According to ML-r²SCAN, K2Sc5InGeSe10 in R-3m (temperature: 300) has a κ_L (avg., isotopically pure, 300 K, r2SCAN-BTE) of 1.13 W m⁻¹ K⁻¹.